Machine-learning estimates, not calculations

4H-SiC, migration of the Ru_Si–v_Si pair, +2 charge state by ML-DFT-r2SCAN → migration barrier 5.51 eV